ML estimates for known or invented materials:

| formula | theory | remark | work of separation [J/m²] |
|---|---|---|---|
| Os(0001) on TiO2(101) (rutile structure) | ML-r2SCAN+rVV10 | this method failed a lab check | 1.7 |
| Ti(0001)–Mo-ended Mo$_{3}$Si(001) interface | ML-r2SCAN+rVV10 | this method failed a lab check | 4.6 |
| CuAu(101) on BaWO4(101) (scheelite structure) | ML-r2SCAN+rVV10 | this method failed a lab check | 0.5 |
| Pd(111)–B-ended MoB$_{2}$(0001) interface | ML-r2SCAN+rVV10 | this method failed a lab check | 3.9 |
| W(110) on SnO2(101) (rutile structure) | ML-r2SCAN+rVV10 | this method failed a lab check | 3.7 |
| Hf(0001)–Al-ended Ta$_{2}$AlC(0001) interface | ML-r2SCAN+rVV10 | this method failed a lab check | 3.9 |
| Nb(110)–VSi$_{2}$(0001) interface | ML-r2SCAN+rVV10 | this method failed a lab check | 4.6 |
| Pb(001) on VB(101) (CrB structure) | ML-r2SCAN+rVV10 | this method failed a lab check | 1.8 |